Predictions of a model fitted to DFT for possibly hypothetical materials (not first-principles results).

We ran ML-r2SCAN+rVV10 on Au(001)/Ca-terminated CaZrO3(010) (remark: this method failed a lab check) and found that its work of separation is 0.93 J/m².
We ran ML-r2SCAN+rVV10 on Ca(111)/β-gallia-structured Al2O3(100) (remark: this method failed a lab check) and found that its work of separation is 0.55 J/m².
We ran ML-r2SCAN+rVV10 on Cd(0001) on TiAl-ended Ti3AlN(111) (antiperovskite structure) (remark: this method failed a lab check) and found that its work of separation is 2.43 J/m².
We ran ML-r2SCAN+rVV10 on Sc(0001) on HfC(001) (rock salt structure) (remark: this method failed a lab check) and found that its work of separation is 2.90 J/m².
We ran ML-r2SCAN+rVV10 on Ce(001)/MgF2(110) (remark: this method failed a lab check) and found that its work of separation is 0.84 J/m².
When Zn(0001)/WO2(111) is calculated with ML-r2SCAN+rVV10 (remark: this method failed a lab check), the work of separation is 1.03 J/m².
We ran ML-r2SCAN+rVV10 on Ca(111) on SrHfO3(001) (orthorhombic perovskite structure) (remark: this method failed a lab check) and found that its work of separation is 1.25 J/m².
We ran ML-r2SCAN+rVV10 on Re(0001) on Si3N4(0001) (β-silicon nitride structure) (remark: this method failed a lab check) and found that its work of separation is 2.65 J/m².
We ran ML-r2SCAN+rVV10 on Au(111)/TiAl-terminated Ti3AlN(111) (remark: this method failed a lab check) and found that its work of separation is 4.03 J/m².
We ran ML-r2SCAN+rVV10 on Pt(001)/SnO(001) (remark: this method failed a lab check) and found that its work of separation is 2.57 J/m².
When NiAl(110)/ReO3(110) is calculated with ML-r2SCAN+rVV10 (remark: this method failed a lab check), the work of separation is 1.31 J/m².
We ran ML-r2SCAN+rVV10 on NiAl(110)/PbWO4(101) (remark: this method failed a lab check) and found that its work of separation is 0.58 J/m².